Task: estimate the ML-r2SCAN result for Ag$_{3}$Sn (space group No. 156).
Answer: Drude plasma frequency 6.70 eV

Q: What does ML-r2SCAN give for Al$_{5}$HfRu$_{6}$ (space group No. 71)?
A: The Drude plasma frequency is 4.63 eV.

Q: What does ML-r2SCAN give for Co$_{4}$Mg$_{9}$Sc$_{11}$ (space group No. 65)?
A: The Drude plasma frequency is 2.16 eV.

Q: What does ML-r2SCAN+rVV10 give for Ga$_{2}$GeSc (space group No. 122)?
A: The Drude plasma frequency is 4.97 eV.

Q: What does ML-r2SCAN give for Sr2NiCoSn4 (space group Amm2)?
A: The Drude plasma frequency is 2.90 eV.

Task: estimate the ML-r2SCAN+rVV10 result for La$_{4}$SbSe$_{2}$Sn (space group No. 10).
Answer: Drude plasma frequency 3.02 eV

Q: What does ML-r2SCAN give for YMnPb (space group P-62m)?
A: The Drude plasma frequency is 1.47 eV.

Task: estimate the ML-r2SCAN result for CaNi2Ga2 (space group I4/mmm).
Answer: Drude plasma frequency 5.27 eV

Q: What does ML-r2SCAN give for V2IrGa (space group Cmmm)?
A: The Drude plasma frequency is 4.10 eV.

Task: estimate the ML-r2SCAN result for AlCCsRh$_{2}$Sr (space group No. 2).
Answer: Drude plasma frequency 2.80 eV

Q: What does ML-r2SCAN give for Hf$_{2}$MnN$_{4}$Sc (space group No. 74)?
A: The Drude plasma frequency is 3.69 eV.

Q: What does ML-r2SCAN give for Cu$_{12}$Sr (space group No. 139)?
A: The Drude plasma frequency is 5.40 eV.